crystal	space group	functional	remark	highest phonon wavenumber at q = 0 (without LO–TO splitting) [cm-1]
monoclinic Ba2CaCr12S21 (barium calcium chromium sulfide)	C2/m, monoclinic	ML-DFT (r2SCAN)	without LO-TO splitting	387
SrFeBP2O8(OH)2	C2/c	ML-r2SCAN+U	without LO-TO splitting	3511
Sr2Lu2O5	P21/m	ML-r2SCANh	without LO-TO splitting	631
monoclinic CaMoO4 (calcium molybdenum oxide)	C2/m, monoclinic	ML-DFT (r2SCAN)	without LO-TO splitting	985
BaTi3C4	P63/mmc	ML-DFT (r2SCAN)	without LO-TO splitting	868
Cs7ReSnF11	P-1	ML-DFT (r2SCAN)	without LO-TO splitting	447
monoclinic NiAu4S3 (nickel gold sulfide)	P2, monoclinic	ML-r2SCAN+rVV10	without LO-TO splitting	379
orthorhombic Co1 Ge1 O1 Se1	Pca2_1, orthorhombic	ML-DFT (r2SCAN)	without LO-TO splitting	588
Mo3O5	C2/c	ML-r2SCAN+U	without LO-TO splitting	704
triclinic B6 Be6 Gd6 O27 Se1	P1, triclinic	ML-hybrid DFT (HSE06)	without LO-TO splitting	1352
Li2MgGeSe4	I-42m	ML-r2SCAN+rVV10	without LO-TO splitting	350
InAlKO6	P-31c	ML-DFT (r2SCAN)	without LO-TO splitting	924
LiYZrON2	P-1	ML-DFT (r2SCAN)	without LO-TO splitting	712
ZnNiF4	P21/c	ML-r2SCAN+U	without LO-TO splitting	529
triclinic Br1 Mn3 Mo1 O10 Sc1	P-1, triclinic	ML-DFT (r2SCAN)	without LO-TO splitting	825
tetragonal LiNdO2 (lithium neodymium oxide)	P-42_1c, tetragonal	ML-r2SCAN0	without LO-TO splitting	619